{"formula": "cubic CoAl(110) on top of M'-GdTaO4(11-1), fit 4", "xc": "ML-r2SCAN+rVV10", "remark": "this method failed a lab check", "ideal work of separation (W_sep) [J m-2]": 1.10}